Estimates for ideal, clean interfaces

L12 ThRh3 (110)/β-K2SO4 (100) interface by estimated r2SCAN+rVV10 (remark: this method failed a lab check: work of separation) → W_sep 0.66 J/m^2
fcc silver (111)/cubic yttrium monoselenide (100) interface by estimated r2SCAN+rVV10 → W_sep 1.23 J/m^2
rhombohedral NaRhO2 (0001)/rhombohedral lanthanum aluminate (0001) interface by estimated r2SCAN+rVV10 → W_sep 1.49 J/m^2
α-Pt2Si (100)/cubic indium phosphide (100) interface by estimated r2SCAN+rVV10 (remark: this method failed a lab check: work of separation) → W_sep 2.23 J/m^2
tetragonal cadmium tin arsenide (100)/cubic indium arsenide (100) interface by estimated r2SCAN+rVV10 → W_sep 1.4 J/m^2
Ce(111) on Mo2C(101) (ζ-Fe2N structure) by estimated r2SCAN+rVV10 (remark: this method has passed no lab check, and failed one on pairs that react) → W_sep 3.83 J/m^2
CsCl-type PrHg (110)/tetragonal barium tungstate (001) interface by estimated r2SCAN+rVV10 (remark: this method failed a lab check: work of separation) → W_sep 0.86 J/m^2
orthorhombic thorium disulfide (100)/tetragonal lanthanum oxytelluride (103) interface by estimated r2SCAN+rVV10 → W_sep 0.91 J/m^2
ruthenium aluminide (110)/rock salt-structured potassium chloride (110) stack by estimated r2SCAN+rVV10 (remark: this method failed a lab check: a work of adhesion's change between two substrates) → W_sep 0.48 J/m^2
F-43m AlAs(110) on F-43m GaP(110) by estimated r2SCAN+rVV10 → W_sep 2.08 J/m^2
Zr(0001) on B-ended ScB2(0001) (aluminium diboride structure) by estimated r2SCAN+rVV10 (remark: this method has passed no lab check, and failed one on pairs that react) → W_sep 7.86 J/m^2
hexagonal vanadium diboride (10-12)/monoclinic magnesium metagermanate (110) interface by estimated r2SCAN+rVV10 (remark: this method failed a lab check: work of separation) → W_sep 1.49 J/m^2